A fitted model's guesses (not calculations).

## La$_{2}$Mn$_{4}$Ni$_{12}$P$_{9}$ (P2)
ML-DFT (r2SCAN) results
minimum Drude plasma frequency over polarization directions: 1.4 eV

## TaTiAl$_{2}$Zn$_{2}$NiPd (Cm)
ML-DFT (r2SCAN) results
minimum Drude plasma frequency over polarization directions: 2.5 eV

## Ta$_{2}$PdGa (Pmma)
ML-DFT (r2SCAN) results
minimum Drude plasma frequency over polarization directions: 3.6 eV

## Lu$_{2}$LaAu$_{4}$As$_{3}$ (P$\bar{4}$m2)
ML-DFT (r2SCAN) results
minimum Drude plasma frequency over polarization directions: 1.6 eV

## LiNbGe (P4/nmm)
ML-DFT (r2SCAN) results
minimum Drude plasma frequency over polarization directions: 2.0 eV

## V$_{3}$PtPd (P2$_{1}$/m)
ML-DFT (r2SCAN) results
minimum Drude plasma frequency over polarization directions: 2.0 eV

## SrYS (Cmc21)
ML-DFT (r2SCAN) results
minimum Drude plasma frequency over polarization directions: 1.0 eV

## Mg$_{2}$In$_{2}$CoP$_{6}$RuPt$_{6}$ (R3)
ML-DFT (r2SCAN) results
minimum Drude plasma frequency over polarization directions: 2.2 eV

## Ga$_{3}$Pd$_{8}$RhO$_{2}$ (P$\bar{1}$)
ML-DFT (r2SCAN) results
minimum Drude plasma frequency over polarization directions: 2.3 eV

## Ta$_{2}$HfMoB$_{4}$ (Amm2)
ML-DFT (r2SCAN) results
minimum Drude plasma frequency over polarization directions: 3.8 eV

## TiAs2 (P4/nmm)
ML-DFT (r2SCAN) results
minimum Drude plasma frequency over polarization directions: 1.9 eV

## TiRhGe$_{3}$ (I4mm)
ML-DFT (r2SCAN) results
minimum Drude plasma frequency over polarization directions: 2.5 eV

## Ta3SiB2Os3W3 (P212121)
ML-DFT (r2SCAN) results
minimum Drude plasma frequency over polarization directions: 2.1 eV

## Ta2CuB2 (P4/mbm)
ML-DFT (r2SCAN) results
minimum Drude plasma frequency over polarization directions: 4.0 eV

## Ta$_{4}$MnCo (P1)
ML-DFT (r2SCAN) results
minimum Drude plasma frequency over polarization directions: 2.4 eV

## BaPdNiGa$_{2}$ (I4/mmm)
ML-DFT (r2SCAN) results
minimum Drude plasma frequency over polarization directions: 3.1 eV

## Mg$_{3}$Pd$_{4}$Ga (I4/mmm)
ML-DFT (r2SCAN) results
minimum Drude plasma frequency over polarization directions: 6.6 eV

## CaRhZn$_{11}$ (C2/m)
ML-DFT (r2SCAN) results
minimum Drude plasma frequency over polarization directions: 4.3 eV

## orthorhombic Co$_{2}$Si
ML-DFT (r2SCAN) results
minimum Drude plasma frequency over polarization directions: 2.7 eV

## Pd2MnGa6 (C2/m)
ML-DFT (r2SCAN) results
minimum Drude plasma frequency over polarization directions: 3.4 eV

## PdPt$_{3}$Si$_{4}$ (Pm)
ML-DFT (r2SCAN) results
minimum Drude plasma frequency over polarization directions: 4.2 eV

## YCa3Al8 (P3m1)
ML-DFT (r2SCAN) results
minimum Drude plasma frequency over polarization directions: 3.9 eV

## Sc8In5Ga2Ag2Pt (I-4c2)
ML-DFT (r2SCAN) results
minimum Drude plasma frequency over polarization directions: 1.9 eV

## Ba10Ag5Sb20Pd9Pt6 (P-4m2)
ML-DFT (r2SCAN) results
minimum Drude plasma frequency over polarization directions: 1.9 eV